cubic Cr3CoSiP3 in Fm-3m | ML-r²SCAN | Drude plasma energy ħΩ_p: 2.4 eV
amorphous Ge–Se–S (14 at.% Ge, 62 at.% Se and 24 at.% S) | ML-r²SCAN (remark: a learned potential made the glass) | static dielectric constant: 6.8
Bi2HfS5 in Cmcm, (001) surface | an ML model of the study of adsorption in HSE06 (starting from r²SCAN+rVV10's structures) | E_ads(O) from HSE06: 1.9 eV
amorphous Co–Al–B (58 at.% Co, 20 at.% Al and 22 at.% B) | ML-r²SCAN (remark: a learned potential made the glass) | energy of formation from the elements: -0.1 eV per atom